# Values estimated by a neural network for known or invented materials (not first-principles results)

Formula	Symmetry	Case	Functional	Remark	Result
a-Sr₀.₄₃Zr₀.₃Ti₀.₂₇Ox	-	-	ML-r²SCAN with HSE06's shift	a learned potential made the glass; this method failed a lab check	RI at 633 nm 1.988
Mg₁₀MnRbSe₁₁Te₂Y	P4/nmm	-	ML-r²SCAN+rVV10	-	energy separation to the next valence band of the same spin 0.048 eV
O₃SSr	P2₁/m	(101̄) surface, from the bulk band edges	ML-DFT-r2SCAN	-	conduction band minimum below the vacuum level 1.44 eV
C₄H₄BrN₂LiO₃	C2/c	-	ML-r²SCAN+rVV10	-	second-order elastic constant C11 33 GPa
IrMo₈Ni₃RhRu₃	Cmmm	-	ML-DFT-r2SCAN	-	ε_2^inter(1.5 eV) 51.0
AlFe₂Pt₃	Cmmm	-	ML-DFT-PBEsol	-	total DOS at the Fermi energy 0.529 per eV per atom
Ba₃Br₂O₅Sc₂	I4/mmm	-	ML-r²SCAN+rVV10 shifted to the HSE06 gap	-	refractive index n_c at 589 nm 1.99
CsGaTe₂	I4̄2d	-	ML-r²SCAN+rVV10	-	electron DOS effective mass 0.79 mₑ